## R-3m Al4C3(0001) on Cmc21 BaZnF4(110)
ML-r2SCAN+rVV10 results
shortest distance across: 1.8 Å

## tetragonal Ga9ReAg3 (101) in P4/nmm, No. 129
ML-r2SCAN results
tensile surface stress averaged over directions: 0.8 N/m

## cubic K2S(110)/rhombohedral AgInO2(11-20) interface
ML-r2SCAN+rVV10 results
interface dipole: -1.4 eV

## monoclinic TlK3Sb2O5 in Cm, No. 8
ML-r2SCAN results
cohesive energy: 3.7 eV/atom

## monoclinic Y2Li3AsS6 in C2/m, No. 12
ML-r2SCAN results
distance to the next valence band: 0.56 eV

## hexagonal La2NbCo3Be12 in P6/mmm, No. 191
ML-r2SCAN results
size of the spin polarisation at Fermi level: 1 %

## tetragonal GaSi3Mo8C4 in I-42m, No. 121
ML-r2SCAN results
width of hyperbolic range: 0.00 eV

## tetragonal BaSr3Pd in I4mm, No. 107
ML-r2SCAN results
mean sound speed: 1.8 km/s

## Li2Cu5Si4O14 in P-1
ML-r2SCAN+U results
magnon bandwidth: 32 meV

## rhombohedral TlYIn2Br6 in R3, No. 146
ML-r2SCAN+rVV10 shifted to the HSE06 gap results
onset of direct absorption at 10 per μm: 3.9 eV

## Zn(0001)–Hf-terminated HfB2(0001) interface
ML-r2SCAN+rVV10 results
remark: this method failed a lab check
contact angle: 0 degrees

## orthorhombic Sr4Pd3Zn in Pmm2, No. 25
ML-r2SCAN results
daylight through a 10 nm film: 41 %

## triclinic CdCu6Bi6Te3Se3O7 in P-1, No. 2
ML-HSE06 results
estimated band gap with spin-orbit coupling: 0.6 eV

## orthorhombic Y2Be2O5 in Pca21, No. 29
ML-r2SCAN results
cohesive energy: 6.8 eV/atom

## trigonal ordered CaHf1.75Zr0.25MnSe6 in P-31m, No. 162
ML-r2SCAN with spin–orbit coupling results
r2SCAN gap with the coupling: 1.1 eV

## monoclinic C6H14N4O6Mg in C2/c, No. 15
ML-r2SCAN+rVV10 results
electron density of states mass: 7 m_e